# Output of a DFT surrogate

Calculations on VGe2 on Si(001) with ML-r²SCAN with HSE06 band edges (remark: this method failed a lab check) yield an electron barrier of 0.50 eV.